Estimates, from a fitted model

Table. ML-estimated energy gap [electronvolts].
CdS9, 2.45
KDy2Ag3N5, 1.28
Ca1.75Sr0.25I2O, 5.02
Ba2Mg3Zn4Sn3Sb10, 0.30
H4GaSbO6, 4.46
SrGe0.4Ga0.6O3, 4.14
RbCl3 (Pnma, no. 62), 3.37
CdLa0.06In1.94Se4, 1.67
Mg2TiSe4, 1.10
Sr0.3Ca0.7I2, 5.54
Ag2GeTe4Zn, 0.80
CrC4Cl5O8, 2.20
K3Sb2AsSe11, 1.64
AlTlAsS2, 1.99
Rb2SeI6, 1.27
K2PdTeO6, 1.90